{"compound": "MgGe3Te4(013)", "space_group": "Pm, monoclinic", "method": "ML-r2SCAN meta-GGA", "surface formation energy [J/m2]": 0.23}
{"compound": "Ga4CuLi2(110)", "space_group": "P4/mmm, tetragonal", "method": "ML-r2SCAN meta-GGA", "surface formation energy [J/m2]": 0.73}